Estimates, from a fitted model

For each compound: ML-estimated thermal conductivity [W m⁻¹ K⁻¹]; ML-estimated Debye temperature [K]; ML-estimated melting point [K]
Ba2AgP2O8 is 2.75 302 1405
CdI is 0.74 123 691
HfLi8S6 is 2.22 409 1435
Zn12ErCs3As10 is 1.11 229 1321
Zr0.95Re0.05Cl4 is 1.39 172 626
Zr3Zn3Sb4 (I-43d) is 6.7 307 1578
Sn0.8842Ge0.0982Te (Fm-3m) is 2.06 198 987
CrAs2 is 6.4 431 1324